Surrogate-model predictions

Compound; Space group; Case; Method; Remark; Result
m-HfO2; -; Cu_i–F_i complex; ML-predicted HSE06; shallow levels aren't counted; (+/0) CTL above the VBM 2.62 eV
ZrSiO4; I4_1/amd; Mg_Zr–Vac_Si complex; surrogate HSE06; -; complex binding energy for (Mg_Zr-Vac_Si)^{0} from Mg_Zr^{0} + Vac_Si^{0} (energy released on pairing) 1.43 eV
4H-SiC; -; Zn_Si–Cl_i complex; estimated HSE06; -; complex binding energy for (Zn_Si-Cl_i)^{-} from Zn_Si^{2-} + Cl_i^{+} (energy released on pairing) 1.78 eV
C; Fd-3m; Be on C's site next to interstitial Co; ML-predicted HSE06; shallow levels aren't counted; (+/0) CTL above the VBM 0.73 eV
wurtzite AlN; -; Ba_Al–Zn_Al complex; ML-HSE06; -; complex binding energy for neutral pair from neutral constituents (energy released on pairing) 1.02 eV
monoclinic ZrO2; -; Ag_Zr–Sc_Zr complex; ML-HSE06; shallow levels aren't counted; (-/2-) CTL above the VBM 1.28 eV
ZnTe; F-43m; Ga on Te's site next to S on Te's site; ML-predicted HSE06; -; complex binding energy for Fermi energy at the valence band edge (energy released on pairing) 0.25 eV
wurtzite GaN; -; Cd_Ga–Si_N complex; ML-estimated HSE06; shallow levels aren't counted; (-/2-) CTL below the CBM 0.79 eV
diamond cubic Si; -; Se_Si–K_i complex; ML-predicted HSE06; -; complex binding energy for (Se_Si-K_i)^{2+} from Se_Si^{+} + K_i^{+} (energy released on pairing) -0.14 eV
zinc-blende SiGe; F-43m; Zn_Si–F_i complex, ordered alloy; ML-HSE06; -; complex binding energy for neutral pair from neutral constituents (energy released on pairing) 1.34 eV
HfZrO4 (hafnium zirconium oxide); Pc; B_Hf–Ti_Zr complex, ordered alloy; ML-estimated HSE06; -; complex binding energy for Fermi energy at the conduction band edge (energy released on pairing) -0.45 eV
HfSiO4; I41/amd; La on Hf's site next to interstitial vanadium (V, which isn't a vacancy); ML-HSE06; shallow levels aren't counted; (2-/3-) CTL above the VBM 7.13 eV